Predictions of a model fitted to DFT for possibly hypothetical materials

We ran ML-r²SCAN on tetragonal Mg3Pd2Ga in P4/mmm, No. 123 and found that its cohesive energy with spin-orbit coupling is 3.2 eV/atom. We ran ML-r2SCAN+rVV10 on zinc-blende BN(110) with a SrTiO3(100) overlayer and found that its shortest distance across is 1.5 Å. We ran ML-r2SCAN+rVV10 on tetragonal MgIn2SiP4 in I4/m, No. 87 and found that its hole mass (in the ab plane) is 0.7 m_e. When amorphous Ge0.19Te0.49Se0.32 is calculated with ML-r2SCAN+rVV10 (remark: a learned potential made the glass), the mean coordination is 2. We ran ML-r²SCAN on Sm2Fe17Al3 in R-3m and found that its resistivity times mean free path is 19 ×10⁻¹⁶ Ω m². When monoclinic Pd3CuSb in P2_1/m, No. 11 is calculated with ML-r²SCAN, the volume is 15 Å³/atom. We ran ML-r²SCAN on orthorhombic UAuGe in Pnma, No. 62 and found that its Poisson ratio is 0.31. We ran ML-r²SCAN on hexagonal W2GaFe3 in P6_3/mmc, No. 194 and found that its mean interband ε2 from 800 to 2500 nm is 51. When Ba6PdP2N in P21/c is calculated with ML-r2SCAN+rVV10, the width of hyperbolic range is 0.00 eV. We ran ML-r²SCAN on triclinic K2VSi6O15 in P-1, No. 2 and found that its density is 2.7 g/cm³. When monoclinic Zn2AlSbO6 in P2/m, No. 10 is calculated with ML-HSE, the refractive index is 1.9. We ran ML-r²SCAN on tetragonal V4Mn5W in P4/m, No. 83 and found that its resistivity times mean free path along best axis is 11 ×10⁻¹⁶ Ω m². When triclinic ordered CdIn0.5Ga0.5AgSe3 in P-1, No. 2 is calculated with ML-r2SCAN+rVV10 and r2SCAN, the hole Frohlich coupling is 1.0. We ran ML-r²SCAN on SrCaH4 in Cmc21 and found that its vibrational free energy (1000 K) is -104 meV/atom. We ran ML-r2SCAN with spin–orbit coupling on monoclinic CsNb(AsO4)2 in C2/m, No. 12 and found that its valence spin splitting coefficient α is 0.000 eV Å. We ran ML-r2SCAN+rVV10 on monoclinic GaFeSe4 in P2/m, No. 10 and found that its resistivity times mean free path along best axis is 21 ×10⁻¹⁶ Ω m². We ran ML-r²SCAN on rhombohedral Ti2FeNiSb2 in R3m, No. 160 and found that its hole mass (along c) is 2.2 m_e. When TiMo2CP in Cmcm is calculated with ML-r²SCAN, the lowest plasma frequency is 3.2 eV. When Si(001) covered by AuCu, with interfacial In is calculated with ML-r2SCAN with HSE06 band edges (remark: this method failed a lab check), the hole barrier is 0.5 eV. When Ag3Bi3NpS8 in R-3m (at 300 K) is calculated with ML-r²SCAN, the median free path (heat carriers) is 4 nm. When orthorhombic ZrMnB4 in Pbam, No. 55 is calculated with ML-r²SCAN, the volume is 8.9 Å³/atom. We ran ML-r²SCAN on rhombohedral Sr2CaB6O12 in R-3c, No. 167 (300 K) and found that its frequency below which heat is carried (50%) is 54 cm-1. When V2O5(001) deposited on SiC(111)B [F-43m] is calculated with ML-r2SCAN+rVV10 with HSE06 band edges, the conduction offset (film less substrate) is -0.7 eV. We ran ML-r²SCAN on orthorhombic La3Rh2Al7 in Cmmm, No. 65 and found that its states at the Fermi level is 0.54 per eV per atom. When orthorhombic Ca2ZnIn10Ag2Sn6 in Amm2, No. 38 is calculated with ML-r²SCAN, the least unscreened plasma energy over polarisations is 4.1 eV. We ran ML-r²SCAN on tetragonal ordered Sr2Si1.5Ge1.5Pt in P4/nmm, No. 129 and found that its vibrational free energy (200 K) is 1 meV/atom. When tetragonal Sr3Cu3Bi4O12 in I4/mcm, No. 140 is calculated with ML-r2SCAN+U, the largest atomic moment is 0.6 μB. When tetragonal AlCrSnO6 in P4_2nm, No. 102 is calculated with ML-r²SCAN, the formation energy with spin-orbit coupling is -2.2 eV/atom. When hexagonal Np3Sc4U9P4 (10-10) in P6_3/mmc, No. 194 is calculated with ML-r²SCAN, the tensile surface stress averaged over directions is 1.2 N/m. When triclinic LaNb3Fe10Mo3O30 in P-1, No. 2 is calculated with ML-r2SCAN+U shifted to the HSE06 gap, the birefringence at 589 nm is 0.3. When MnCrF6 in R-3 is calculated with ML-r2SCAN+U shifted to the HSE06 gap, the birefringence at 589 nm is 0.06. When monoclinic Al2Te2S in C2/m, No. 12 is calculated with ML-HSE, the predicted band gap with spin-orbit coupling is 2.3 eV.